These calculated values have been blurred a little, so none is exact

* α-quartz silica in #154, F-Sn pair (F(O)–Sn(Si)): approximate DFT-HSE06 (remark: the host may rearrange around F_O–Sn_Si(-1)) E(0/-1) - E_VBM 4.44 eV
* corundum (aluminum oxide), Ca-Hf pair (Ca(Al)–Hf(Al)): approximate DFT-HSE06 pair binding energy (energy cost of separating the pair) for Fermi level at the valence band maximum -0.17 eV
* monoclinic hafnia in #14, Ba-vacancy pair (Ba(Hf)–V(O)): approximate DFT-HSE06 (remark: the host may rearrange around Ba_Hf–v_O(+2); a lower state of Ba_Hf–v_O(+2) may be missing; the host may rearrange around Ba_Hf(0)) pair binding energy (energy cost of separating the pair) for Ba(Hf) (q = 0) + V(O) (q = +2) -> (Ba(Hf)–V(O)) (q = +2) 1.36 eV
* bixbyite scandia in #206, diffusion of interstitial Ni, doubly positive, unpaired electrons: 2: approximate DFT-HSE06 E_m (3D) 1.57 eV
* wurtzite aluminum nitride in #186, Ga-Hf pair (Ga(Al)–Hf(Al)): approximate DFT-HSE06 pair binding energy (energy cost of separating the pair) for Ga(Al) (q = 0) + Hf(Al) (q = +1) -> (Ga(Al)–Hf(Al)) (q = +1) 0.04 eV
* hexagonal La2O3 in P-3m1, Ge on La's site next to N on O's site: approximate DFT-HSE06 E(+3/+2) - E_VBM 1.27 eV
* hexagonal gallium nitride, Ge-vacancy pair (Ge(Ga)–V(Ga)): approximate DFT-HSE06 pair binding energy (energy cost of separating the pair) for neutral pair from neutral constituents 1.86 eV
* bixbyite indium(III) oxide in #206, diffusion of interstitial He, net charge 0: approximate DFT-r2SCAN E_m (3D) 1.35 eV
* 4H-silicon carbide, C-O pair (C(i)–O(i)): approximate DFT-HSE06 pair binding energy (energy cost of separating the pair) for neutral pair from neutral constituents 2.75 eV
* hexagonal boron nitride, B-Be pair (B(N)–Be(B)): approximate DFT-HSE06 E(-1/-2) - E_VBM 4.54 eV
* zinc-blende ZnSe in F-43m, Cl on Se's site next to N on Se's site: approximate DFT-HSE06 pair binding energy (energy cost of separating the pair) for Fermi level at the conduction band minimum 0.1 eV
* monoclinic ZrO2 in P21/c, Si on Zr's site next to interstitial O: approximate DFT-HSE06 (remark: the host may rearrange around Si_Zr–O_i(+2)) pair binding energy (energy cost of separating the pair) for Fermi level at the host's own trapped hole's level 0.3 eV
* zincblende gallium arsenide in #216, diffusion of interstitial Li, singly positive: approximate DFT-HSE06 E_m (3D) 0.48 eV